Estimated by a model fitted to DFT

1. Nb<sub>4</sub>N<sub>5</sub>(100)/AuBr(001) stack: surrogate r2SCAN+rVV10 (remark: this method failed a lab check: work of separation) work of separation per unit area 1.2 J/m^2
2. Au(100)/TmNiSb(100) stack: surrogate r2SCAN+rVV10 (remark: this method failed a lab check: work of separation) work of separation per unit area 2.4 J/m^2
3. Pnma ZrPtGe(001) on P63/m PrBr3(10-10): surrogate r2SCAN+rVV10 (remark: this method failed a lab check: work of separation) work of separation per unit area 0.6 J/m^2
4. B<sub>6</sub>O(0001)/SmSI(0001) stack: surrogate r2SCAN+rVV10 work of separation per unit area 0.5 J/m^2
5. Co<sub>2</sub>MnAl(100)/Mn<sub>3</sub>Ga(001) stack: surrogate r2SCAN+rVV10 work of separation per unit area 4.8 J/m^2
6. Cu(100)/Nb(110) stack: surrogate r2SCAN+rVV10 work of separation per unit area 3.7 J/m^2
7. FeAl<sub>6</sub>(001)/Nb(100) stack: surrogate r2SCAN+rVV10 work of separation per unit area 4 J/m^2
8. Hf<sub>5</sub>Te<sub>4</sub>(110)/GaP(110) stack: surrogate r2SCAN+rVV10 (remark: this method failed a lab check: work of separation) work of separation per unit area 0.8 J/m^2
9. MgCu<sub>2</sub>(100)/Pt(111) stack: surrogate r2SCAN+rVV10 work of separation per unit area 3.9 J/m^2
10. AuZn(111)/Ti<sub>3</sub>AlC(111) stack: surrogate r2SCAN+rVV10 work of separation per unit area 3.2 J/m^2
11. Pd(100)/ZnGeAs<sub>2</sub>(110) stack: surrogate r2SCAN+rVV10 (remark: this method failed a lab check: work of separation) work of separation per unit area 3 J/m^2
12. Ta<sub>2</sub>Ni(110)/CoSi(100) stack: surrogate r2SCAN+rVV10 work of separation per unit area 5.1 J/m^2
13. Ti<sub>2</sub>GaN(0001)/HoTl(100) stack: surrogate r2SCAN+rVV10 work of separation per unit area 3.4 J/m^2
14. Y<sub>2</sub>C(10-14)/PtTe<sub>2</sub>(0001) stack: surrogate r2SCAN+rVV10 work of separation per unit area 1.7 J/m^2
15. Rh(001) on O-ended PtCoO2(01−11) (delafossite structure): surrogate r2SCAN+rVV10 (remark: this method has passed no lab check, and failed one on pairs that react) interface separation energy 2.8 J/m^2
16. YB<sub>12</sub>(100)/Ag<sub>2</sub>BaS<sub>2</sub>(0001) stack: surrogate r2SCAN+rVV10 (remark: this method failed a lab check: work of separation) work of separation per unit area 0.9 J/m^2
17. CrB(010)/SnSe(111) [Cmcm] stack: surrogate r2SCAN+rVV10 (remark: this method failed a lab check: work of separation) work of separation per unit area 2.7 J/m^2
18. TiSe<sub>2</sub>(0001)/cubic CuI(110) stack: surrogate r2SCAN+rVV10 (remark: this method failed a lab check: work of separation) work of separation per unit area 0.2 J/m^2
19. Ti<sub>2</sub>AlC(0001)/Ti<sub>2</sub>O<sub>3</sub>(0001) stack: surrogate r2SCAN+rVV10 work of separation per unit area 3.4 J/m^2
20. tetragonal YSi<sub>2</sub>(103)/Ir<sub>2</sub>P(100) stack: surrogate r2SCAN+rVV10 work of separation per unit area 5.6 J/m^2
21. Ibam SiSe2(010) on Fm-3m CaS(100): surrogate r2SCAN+rVV10 work of separation per unit area 0.2 J/m^2
22. Zn(0001)/TiGa<sub>3</sub>(112) stack: surrogate r2SCAN+rVV10 work of separation per unit area 1.7 J/m^2
23. Fm-3m MgS(100) on R-3m B(10-11): surrogate r2SCAN+rVV10 work of separation per unit area 1.4 J/m^2
24. R-3m KPrO2(0001) on Cmce Ba2PdF6(100): surrogate r2SCAN+rVV10 work of separation per unit area 0.8 J/m^2
25. Pm-3m LuMg(110) on Fm-3m HfC(100): surrogate r2SCAN+rVV10 work of separation per unit area 2.3 J/m^2
26. Pt<sub>2</sub>Si<sub>3</sub>(0001)/Bi<sub>4</sub>Se<sub>3</sub>(0001) stack: surrogate r2SCAN+rVV10 work of separation per unit area 1.1 J/m^2
27. KLaO<sub>2</sub>(0001)/CsICl<sub>2</sub>(11-20) stack: surrogate r2SCAN+rVV10 work of separation per unit area 0.5 J/m^2
28. I4/mmm SrGa4(112) on Fd-3m Si(100): surrogate r2SCAN+rVV10 (remark: this method failed a lab check: work of separation) work of separation per unit area 1.6 J/m^2
29. PdCoO<sub>2</sub>(01-12)/InGaAs<sub>2</sub>(001) [zincblende (100)] stack: surrogate r2SCAN+rVV10 (remark: this method failed a lab check: work of separation) work of separation per unit area 1.1 J/m^2
30. ZrTe(11-20)/PtIn<sub>2</sub>(111) stack: surrogate r2SCAN+rVV10 work of separation per unit area 1.2 J/m^2
31. AlB<sub>2</sub>(0001)/TiAl<sub>3</sub>(112) stack: surrogate r2SCAN+rVV10 work of separation per unit area 3.4 J/m^2
32. P4/mmm CuAu(001) on P42/mnm CoGa3(001): surrogate r2SCAN+rVV10 work of separation per unit area 3.2 J/m^2